{"formula": "Ba8Sr4Te9Se3", "sg": "P-43m", "case": "Ba vacancy (V_Ba) diffusion, ion charge: 2, path: the easiest", "xc": "ML-r2SCAN+rVV10 on a learned potential's paths", "diffusion energy barrier [eV]": 1.29}
{"formula": "Sc3HfIn", "sg": "Cmcm", "case": "Sc_i diffusion, path: the easiest", "xc": "ML-r2SCAN on a learned potential's paths", "diffusion energy barrier [eV]": 0.29}
{"formula": "PdSn2", "sg": "I4/mcm", "case": "Pd vacancy (V_Pd) diffusion, path: the easiest", "xc": "ML-r2SCAN on a learned potential's paths", "diffusion energy barrier [eV]": 1.05}
{"formula": "CaTa2O4", "sg": "Pbcm", "case": "Ca vacancy (V_Ca) diffusion, ion charge: 2, path: the easiest", "xc": "ML-HSE06 on a learned potential's paths", "diffusion energy barrier [eV]": 0.72}